Surrogate-model predictions

At the ML-estimated HSE06 level, the nearest-neighbour configuration of the Ti_C substitutional defect and the N_C substitutional defect in 4H-SiC (P63mc) (remark: shallow levels aren't counted) shows a thermodynamic +3/+2 level above the valence band of 0.06 eV.
At the ML-HSE06 level, Na on Al's site next to a vacancy of O in α-Al2O3 shows a binding energy (Fermi level at the valence band's top) of 0.59 eV.
According to ML-estimated HSE06, the 1NN complex of Sn occupying one Ga site with a single Li interstitial in beta-Ga2O3 (C2/m) (remark: shallow levels aren't counted) has a (+2/0) level measured from the valence band maximum of 4.13 eV.
According to surrogate HSE06, the Cu interstitial in the first coordination shell of one Si atom in place of a host O atom in rutile SnO2 has a charge-conserving binding energy for Si_O(+2) + Cu_i(+1) → Si_O–Cu_i(+3) of 0.13 eV.
According to estimated HSE06, a complex of K at a Ga site and Li at a Ga site in wurtzite GaN (P63mc) has a defect-pair binding energy for K_Ga(-1) + Li_Ga(-2) → K_Ga–Li_Ga(-3) of 0.05 eV.
At the estimated HSE06 level, the nearest-neighbour pair of Li at an interstitial site and Zr substituting for Si in β-Si3N4 (P63/m) shows a binding energy (attraction positive) for Zr_Si(0) + Li_i(-1) → Zr_Si–Li_i(-1) of 1.81 eV.
At the estimated HSE06 level, C on Hf's site next to P on O's site in HfZrO4 (Pc) (an ordered alloy) shows a charge-neutral pair binding energy of 2.54 eV.
At the ML-estimated HSE06 level, lutetium substituting for hafnium beside a carbon atom occupying a hafnium site in monoclinic HfO2 (remark: shallow levels aren't counted) shows a thermodynamic charge transition level (-1/-3) from the valence band of 4.43 eV.
At the estimated HSE06 level, the P-on-Si substitution next to interstitial Li in diamond cubic Si (Fd-3m) (remark: shallow levels aren't counted) shows an energy of the +2/0 transition above the valence band top of 0.87 eV.
At the ML-predicted HSE06 level, a Ta_Zn substitution beside Sb on the Zn site in InGaZnO4 (P2/m) (an ordered alloy) (remark: shallow levels aren't counted) shows a E(+4/+3) − E_VBM of 2.09 eV.
According to ML-estimated HSE06, the W_Zr substitutional defect immediately neighbouring C on the Zr sublattice in m-ZrO2 has a binding energy (attraction positive) for C_Zr(+2) + W_Zr(+2) → C_Zr–W_Zr(+4) of 0.24 eV.
According to estimated HSE06, Mg at a Si site paired with an O interstitial in α-quartz SiO2 (P3221) (remark: shallow levels aren't counted) has a 0/-1 thermodynamic level (from VBM) of 2.66 eV.
According to ML-predicted HSE06, one F atom in place of a host O atom paired with Ga occupying one Si site at nearest-neighbour distance in sinoite (Si2N2O) has a complex binding energy for total charge -2 of -0.29 eV.
According to estimated HSE06, Al on In's site next to Sc on In's site in cubic In2O3 has a binding energy (positive if they attract) (between neutral defects) of -0.02 eV.